{"compound": "titanium tungsten nitride Ti3WN6", "space_group": "Cmc21", "system": "(110) surface plane, from the bulk band edges", "method": "ML-r2SCAN", "valence band maximum below the vacuum level [eV]": 5.97}
{"compound": "B16H12NiO12", "space_group": "P-1", "system": "(102) surface plane, from the bulk band edges", "method": "ML-r2SCAN+rVV10", "valence band maximum below the vacuum level [eV]": 6.02}
{"compound": "cubic BAs(110)/hexagonal WS2(0001) interface", "method": "ML-r2SCAN+rVV10 with HSE06 band edges", "valence band step from the substrate to the film [eV]": 0.00}
{"compound": "actinium indium gallium oxide AcInGa2O5", "space_group": "P-1", "method": "ML-r2SCAN", "remark": "without LO-TO splitting", "maximum zone-center phonon frequency (no LO-TO splitting) [cm-1]": 720}
{"compound": "RuAl(110) on a CaWO4(001) substrate", "method": "ML-r2SCAN+rVV10", "remark": "this method failed a lab check", "W_sep [J m⁻²]": 0.84}
{"compound": "V3Rh contact to ZnO(10-10)", "method": "ML-r2SCAN", "specific interfacial energy [J m⁻²]": 0.96}
{"compound": "bismuth manganese vanadium oxide BiMnVO5", "space_group": "P21/c", "system": "neutral vacant bismuth site, under bismuth-rich conditions", "method": "ML-r2SCAN+U", "E_f [eV]": 4.54}
{"compound": "strontium palladium titanium oxide Sr4Pd3TiO12", "space_group": "R-3m", "method": "ML-r2SCAN+U", "bulk modulus B_0 [GPa]": 152}
{"compound": "sodium copper tin sulfide NaCuSnS3", "space_group": "P21/m", "system": "(001) surface plane", "method": "ML-r2SCAN+rVV10", "surface energy per unit area [J m⁻²]": 0.39}
{"compound": "cesium potassium scandium telluride CsKSc2Te4", "space_group": "Pc", "system": "(010) surface plane", "method": "ML-r2SCAN+rVV10", "surface energy per unit area [J m⁻²]": 0.35}
{"compound": "MgNi2In4", "space_group": "R-3m", "system": "(10-11) surface", "method": "ML-r2SCAN", "surface energy per unit area [J m⁻²]": 0.92}
{"compound": "Pd(111) on MgB-ended MgB2(10−14) (aluminium diboride structure)", "method": "ML-r2SCAN+rVV10", "remark": "this method failed a lab check", "W_sep [J m⁻²]": 3.59}